Surrogate-model predictions

MgAu(100)/ZrTe(11$\bar{2}$0) interface
functional: ML-estimated r²SCAN+rVV10
separation work: 1.6 J/m²

Ru(0001)/HfTe$_5$(010) interface
functional: ML-estimated r²SCAN+rVV10
separation work: 1.3 J/m²

Fm-3m LaN(100) on P-6m2 GaSe(0001)
functional: ML-estimated r²SCAN+rVV10
separation work: 0.5 J/m²

SrRuO$_3$(010)/ErAs(100) interface
functional: ML-estimated r²SCAN+rVV10
separation work: 3.5 J/m²

P-6m2 WC(11-20) on Fm-3m MgO(100)
functional: ML-estimated r²SCAN+rVV10
remark: this method failed a lab check: work of separation
separation work: 1.5 J/m²

SrSn(010)/Ge(111) interface
functional: ML-estimated r²SCAN+rVV10
remark: this method failed a lab check: work of separation
separation work: 1.3 J/m²

PdTe$_2$(0001)/CuBr(111)A interface
functional: ML-estimated r²SCAN+rVV10
remark: this method failed a lab check: work of separation
separation work: 0.6 J/m²

Gd$_2$BiO$_2$(101)/ZrTe$_2$(0001) interface
functional: ML-estimated r²SCAN+rVV10
separation work: 0.7 J/m²